# ML estimates for known or invented materials (not first-principles results)

When melt-quenched amorphous Al24La16O60 is calculated with ML-r2SCAN+rVV10 (remark: a learned potential made the glass), the energy of formation from the elements is -3.5 eV atom⁻¹. We ran ML-DFT-r2SCAN on La4MgAgCo2 (#166) and found that its intraband plasma frequency is 3.0 eV.